Y2C(0001)/WSe2(0001) stack
functional: ML-r2SCAN+rVV10 with HSE06 band edges
remark: this method failed a lab check
Φ_Bn: 0.54 eV

Hf (P6/mmm), dilute Ru dopant
functional: ML-r²SCAN
solution enthalpy referenced to the pure solute element: 0.36 eV

TiVRhPt (Pmmm)
functional: ML-r²SCAN
K_0: 211 GPa

Ru2ZnAs (C2/m), (31-2) facet
functional: ML-r2SCAN+rVV10
work function: 4.75 eV

Sr6Sb2MoP2Ir (R3), (10-14) facet
functional: ML-r²SCAN
surface energy: 0.63 J/m2

Bi2TeO6 (P21/c)
functional: ML-r²SCAN
CBM effective mass: 1.54 m_e

Rh (Fm-3m), dilute Sn dopant
functional: ML-r²SCAN
solution enthalpy referenced to the pure solute element: -0.70 eV

BL FeBr3
functional: ML-r2SCAN+rVV10
remark: this method failed a lab check
separation work: 0.202 J/m2

Sr9Ge5 (P63/m), (10-11) facet
functional: ML-r²SCAN
E_vac − E_VBM: 2.47 eV

SrS(100)/Ba3TiS5(001) interface
functional: ML-r2SCAN+rVV10 with HSE06 band edges
VBO (SrS − Ba3TiS5): -1.12 eV

TiRuAl (Pnma)
functional: ML-r²SCAN
plasma energy: 3.16 eV

a-Mo-P-N (23 at.% P and 7 at.% N, balance Mo, ρ = 2.851 g/cm³)
functional: ML-r2SCAN+rVV10
remark: a learned potential made the glass
modulus of elasticity in tension: 262 GPa